Rough figures, taken from calculations and perturbed at random

## α-Al2O3, complex of Mg substituting for Al and N substituting for O
approximate HSE06 results
ε(+1/0) above the valence band maximum: 2.03 eV

## HfO2 (Pca21), Si on Hf's site next to interstitial O
approximate HSE06 results
+1/0 level, VBM-referenced: 1.25 eV